ML-DFT-r2SCAN predicts that v_O (q = 0) in PtTi16V7O40 (platinum titanium vanadium oxide) (No. 2) (O-rich) has an E_f of 4.81 eV.
ML-HSE06 + spin-orbit coupling predicts that Ga0.625Al0.375As/Ga0.125In0.875As, pseudomorphic on GaAs(110) (remark: this method failed a lab check) has a ΔEc (second layer relative to the first layer) of -0.81 eV.